* W3Au8 (space group C2/m), (401) surface: ML-DFT (r2SCAN) E_vac − EF 5.0 eV
* C10H12CdFe2O8S2 (space group P21/c): ML-r2SCAN+rVV10 effective mass of a hole (m*h) 24 mₑ
* Cu(Mn) alloy at 850 K: ML-DFT (r2SCAN) free energy of solute segregation to grain boundaries -0.2 eV
* ZrGeTeS2 (space group C2/m): ML-r2SCAN and r2SCAN+rVV10 total (electronic + ionic) dielectric constant 24